Task: estimate the ML-r2SCAN with HSE06 band edges result for ZrNi3 on 4H-SiC(0001) (remark: this method failed a lab check).
Answer: electron barrier 1.47 eV

Task: estimate the ML-r2SCAN with HSE06 band edges result for a FeCo<sub>2</sub>Al/SiGe (100) Schottky junction (remark: this method failed a lab check).
Answer: electron barrier 0.65 eV

Q: What does ML-r2SCAN with HSE06 band edges give for a LaZn<sub>5</sub>/c-BN (110) Schottky junction (remark: this method failed a lab check)?
A: The electron barrier is 2.22 eV.

Task: estimate the ML-r2SCAN with HSE06 band edges result for a Ni<sub>3</sub>B/diamond (111) Schottky junction (remark: this method failed a lab check).
Answer: electron barrier 4.35 eV